Estimates, from a fitted model

# ML-estimated lattice contribution to the thermal conductivity [W/(m K)]; ML-estimated formation enthalpy [eV/atom]
C2/m Er2Cr2Ge3 | 3.6 -0.61
Lu₀.₉₉Yb₀.₀₁ | 5.4 -0.12
Ag₃SiSb₇ | 0.80 0.01
LuAuPd | 3.4 -0.9
CrAs₀.₅₁Sb₀.₄₉ | 7.5 -0.16
Ba₃Al₂P₄ | 1.5 -1.2
Ag₂HgSnS₄ | 0.39 -0.30
NaCd₆Si₂As₇ | 1.1 -0.23
PrAl₈Si₀.₅₄Au₄.₄₆ | 2.6 -0.48
tetragonal YCuSb₂ (P4/nmm) | 2.5 -0.71
CrNiS₂ | 4.2 -0.71
PrCo₁.₀₆₈Fe₀.₇₁₂As₂ | 3.6 -0.79
Y₃GaS | 3.3 -1.2
Ta₀.₈₁Ir₀.₈Co₀.₂Sb | 3.3 -0.47
EuBe₂As₂ | 10 -0.79
Ba₂Tm₂SiPt₆O₁₃ | 3.7 -2.0
Nd0.08Dy0.92NiBi | 2.8 -0.77
K₂BaS₂ | 2.0 -1.8
CoSi0.87Ge0.13 | 6.6 -0.45
ZrCoGe | 8 -0.76
Sr₀.₉₂K₃.₂Zr₀.₈Sb₁₂.₀₄ | 0.58 -0.42
K₂Gd₂Sb₂S₉ | 1.2 -1.2
Rb5K3Pb18 | 0.45 -0.26
ErClS | 4.1 -2.5
AgGeSb2 | 1.7 0.02
Y₀.₁Yb₀.₉Ag₂ | 1.4 -0.29
Eu0.8La0.2Al4 | 3.2 -0.34
K₂HoAg₃Te₄ | 0.49 -0.9
Sr₅Ga₂Sb₆ | 1.0 -0.9
Ag3SnNi7 | 3.5 0.01
KGdSe₄ | 1.6 -1.3
CaCd₂Bi₂ | 1.0 -0.39